compound, symmetry, system, theory, ionization energy [eV]
Mg2P3SbSi2(1 0 0) surface, C2, from the bulk band edges, ML-r²SCAN, 5.6
Al4C4Pt(10-10) surface, P6_3mc, from the bulk band edges, ML-r²SCAN, 4.6
BaO5Y2Zn(1 0 1) surface, I4/mcm, from the bulk band edges, ML-r²SCAN, 5.2
MgO2(1 1 1) surface, Pa-3, from the bulk band edges, ML-HSE, 7.5
CrCuS8Se2Sr8(11-20) surface, P3m1, from the bulk band edges, ML-HSE, 3.8
BaTi(PO4)2, C2/m, "(010) surface, from the bulk band edges", ML-HSE, 9.2
elpasolite F6NaRb2Sc(2 1 1) surface, -, from the bulk band edges, ML-HSE, 9.7
GaGe2InS3(1 1 0) surface, Pmm2, from the bulk band edges, ML-r²SCAN+rVV10, 5.1
TeS2, P-3m1, "(10-10) surface, from the bulk band edges", ML-HSE, 5.6
As2Sr3(11-20) surface, R-3c, from the bulk band edges, ML-r²SCAN, 2.9
Cl2H2KNO3Se6(0 1 -1) surface, P-1, from the bulk band edges, ML-r²SCAN+rVV10, 5.9
AlF3(1 0 0) surface, C2/c, from the bulk band edges, ML-r²SCAN+U, 11.4
ordered Mg0.25Hg0.75Se(1 0 0) surface, P-43m, from the bulk band edges, ML-HSE, 5.9
MnSe2Zn(1 1 0) surface, I-42d, from the bulk band edges, ML-HSE, 6.5
Ag3GaO5Si(1 1 0) surface, P-4, from the bulk band edges, ML-r²SCAN, 5.9
Bi3In4O12Sc(1 0 1) surface, P1, from the bulk band edges, ML-r²SCAN, 5.8